# Properties predicted by machine learning

ML-DFT (r2SCAN) run on CoW2IrN (space group P4/mmm) finished: hydrostatic bulk modulus = 325 GPa
ML-DFT (r2SCAN) run on IrAgSn4 (space group I4/mcm) finished: states at Fermi level = 0.240 per eV per atom
ML-DFT (r2SCAN) run on La2CoPt7Ge (space group Amm2) finished: unscreened plasma energy of free electrons = 3.18 eV
ML-DFT (r2SCAN) run on SrPdAs2 (space group Imm2) finished: reflectance (650 nm) = 41.7 %